{"compound": "MoRh3 on H-terminated diamond(110)", "method": "ML-r²SCAN with HSE06 band edges", "remark": "this method failed a lab check", "n-type Schottky barrier height [eV]": 4.81}
{"compound": "Al0.3125Ga0.6875As0.5P0.5/GaAs0.1875Sb0.8125 heterostructure grown on GaAs(001)", "method": "ML-HSE06+SOC", "remark": "this method failed a lab check", "valence band offset of Al0.3125Ga0.6875As0.5P0.5 with respect to GaAs0.1875Sb0.8125 [eV]": -1.30}
{"compound": "Ba2Co(BO3)2", "space_group": "C2/m", "method": "ML-HSE06", "electronic contribution to the dielectric constant": 3.30}
{"compound": "NiMn3Sn2(AsO4)6", "space_group": "R3", "method": "ML-r²SCAN+U", "formation enthalpy [eV atom⁻¹]": -1.61}
{"compound": "VSb2/Ge(111) contact", "method": "ML-r2SCAN", "areal energy density of the interface [J m-2]": 0.77}
{"compound": "PtTe/1L-HfSe2", "method": "ML-r²SCAN+rVV10", "unrelaxed work of separation W_sep [J m-2]": 0.29}
{"compound": "Ni3MgInSi", "space_group": "P3m1", "method": "ML-r2SCAN", "formation enthalpy [eV atom⁻¹]": -0.33}
{"compound": "amorphous gallium-antimony-sulfur (37 at.% Ga, 11 at.% Sb and 52 at.% S)", "method": "ML-r²SCAN+rVV10", "remark": "a learned potential made the glass", "formation energy per atom [eV atom⁻¹]": -0.55}